ML-DFT (r2SCAN) gives Zn2Hf4N3 (space group P-3m1) an estimated band gap of 0.00 eV.
ML-DFT (r2SCAN) gives a neutral rhodium-site vacancy in MoRh3 (space group Pm-3m) (Rh-rich) a formation energy of 2.32 eV.
ML-DFT (r2SCAN) predicts that La3Te2B2N3 (space group P4/mmm) has a bulk modulus of 72 GPa.
ML-hybrid DFT (HSE06) predicts that P on Se's site in Mg3SSe2 (space group Cc) (remark: further charges may be stable) has a transition level above valence band (0/-1) of 1.53 eV.